Compound & Space group & Case & Method & Remark & Result \\
\hline
Bi & R$\bar{3}$m & Ta as a dilute alloying solute & ML-r2SCAN+rVV10 & - & solution enthalpy referenced to the pure solute element 3.2 eV \\
KP$_5$ (potassium phosphide) & Pmc2$_1$ & - & ML-DFT-HSE06 & - & estimated energy gap 2.1 eV \\
CaNb$_2$O$_4$ (calcium niobium oxide) & Pbcm & - & ML-DD-RSH-CAM with spin-orbit coupling & - & estimated energy gap 2.2 eV \\
In$_{0.0625}$Al$_{0.125}$Ga$_{0.8125}$As$_{0.3125}$P$_{0.6875}$/GaAs$_{1-x}$P$_x$ (x = 0.1875) heterojunction (substrate: GaAs$_{0.5}$P$_{0.5}$(001)) & - & - & ML-HSE06 + SOC & this method failed a lab check & valence band offset ΔE$_v$ (positive if lower in GaAs$_{0.8125}$P$_{0.1875}$) -0.4 eV \\
ordered Au$_3$Si$_{0.5}$Sn$_{0.5}$ & P$\bar{1}$ & - & ML-DFT-r2SCAN & - & estimated energy gap 0.0 eV \\
Mg$_3$PdGa intermetallic & Pmmn & - & ML-DFT-r2SCAN & - & bulk modulus B$_0$ 64 GPa \\
Ga$_2$MnS$_3$ (gallium manganese sulfide) & P2$_1$/m & (011) face & ML-DFT-r2SCAN & - & γ$_{surf}$ 0.3 J/m^2 \\
Ca$_3$Sc$_2$(TeO$_3$)$_6$ & R$\bar{3}$c & at 300 K & ML-DFT-r2SCAN & - & lattice thermal conductivity κ$_{pure}$ of isotopically pure material 1.8 W m⁻¹ K⁻¹ \\